Estimates, from a fitted model

For each compound: ML-estimated energy gap [eV]; ML-estimated Debye temperature [K]; ML-estimated formation enthalpy [eV/at.]; ML-estimated melting temperature [K]; ML-estimated bulk modulus [gigapascals]
KO$_9$PbTl$_5$: 1.96, 233, -0.98, 1228, 110
Fe$_{0.89}$Sb$_{1.11}$O$_4$: 2.56, 574, -1.67, 1685, 202
CuIrGeS4: 1.13, 319, -0.50, 1243, 102
Cs$_{3.2}$K$_{0.8}$BiAs$_3$Se$_7$: 1.22, 140, -0.75, 873, 17.2
GeSe$_7$Y$_4$: 1.72, 259, -1.76, 1608, 62
Gd$_{0.95}$Pr$_{0.05}$CoO$_{2.968}$: 1.38, 477, -2.61, 2028, 184
NaPSe$_4$Sn: 1.92, 170, -0.50, 784, 20.5
Na$_{0.55}$Cu$_{0.45}$In$_5$S$_8$: 1.85, 251, -0.76, 1199, 59
Co$_{0.8}$Sn$_{0.2}$O$_2$: 1.01, 495, -1.16, 1250, 145
LiO$_4$PbV: 2.96, 285, -2.12, 1115, 41.1
Cs$_{0.95}$K$_{0.05}$DyZnS$_3$: 3.25, 220, -1.78, 1552, 32.0
Li<sub>2</sub>HgGeSe<sub>3</sub>S: 1.95, 213, -0.76, 965, 39.7
KGeC$_{0.05}$N$_{0.95}$O: 3.96, 401, -1.23, 1308, 72
O$_3$SeTi: 2.84, 381, -2.08, 1136, 60
Cmcm CsCuLa$_2$S$_4$: 2.19, 243, -1.94, 1513, 46.3
Y2NiO4: 3.39, 443, -3.10, 2236, 152
Zn$_{0.8}$Ni$_{1.2}$P$_2$O$_7$: 4.74, 567, -2.19, 1423, 110
BaIn2SnSe6: 1.80, 179, -0.95, 1131, 30.9
Zn3S0.87Bi1.13: 0.51, 188, -0.23, 911, 52
Be3Al1.99Fe0.01Si6O18: 8.41, 805, -3.18, 1895, 180
P6$_3$/mcm Sr$_6$GaN$_{4.5}$O$_{0.5}$: 1.51, 316, -0.97, 1533, 70
Dy$_{0.75}$Bi$_{0.25}$S$_2$: 1.51, 258, -1.53, 1563, 71
ErV$_{0.9}$P$_{0.1}$O$_4$: 3.69, 423, -3.19, 1998, 139
Si0.99Ge0.01: 1.11, 621, -0.07, 1599, 95